| Crystal | Symmetry | Functional | v<sub>t</sub> [km/s] |
|---|---|---|---|
| Fe3Ga3Ge2 | P-1 | ML-r2SCAN | 2.60 |
| C<sub>4</sub>CoCu<sub>3</sub> | I4/mmm | ML-r2SCAN | 3.49 |
| MgScCa<sub>2</sub>S<sub>4</sub> | P2/m | ML-r2SCAN | 4.16 |
| PbRb<sub>2</sub>O<sub>3</sub> | P6<sub>3</sub>/mcm | ML-r2SCAN | 2.12 |
| Mn<sub>2</sub>TiCa<sub>3</sub>Ba<sub>3</sub>O<sub>12</sub> | P4/nmm | ML-r2SCAN+U | 4.03 |
| Sc<sub>5</sub>Te<sub>4</sub>S<sub>4</sub> | I4/m | ML-r2SCAN | 2.53 |
| LiGeSe | P2<sub>1</sub> | ML-r2SCAN | 2.12 |
| ZrSc | R-3m | ML-r2SCAN | 2.87 |
| Sr3CaAl4Ag8 | P4/nmm | ML-r2SCAN | 1.85 |
| NbAg<sub>2</sub>O<sub>3</sub> | P31m | ML-r2SCAN | 2.08 |
| Pt<sub>4</sub>Cu<sub>4</sub>Ca<sub>3</sub> | I-43m | ML-r2SCAN | 2.06 |
| RbLuMgS3 | P-1 | ML-r2SCAN+rVV10 | 2.27 |
| Ga<sub>2</sub>Ag<sub>3</sub>Ba<sub>2</sub> | C2/m | ML-r2SCAN | 1.47 |
| CuHg2GaTe4 | I-4 | ML-r2SCAN+rVV10 | 1.67 |
| Sc2Ta3Ti3C8 | P-4 | ML-r2SCAN | 4.82 |
| BiSn<sub>6</sub>Sr<sub>2</sub> | P-3m1 | ML-r2SCAN | 1.190 |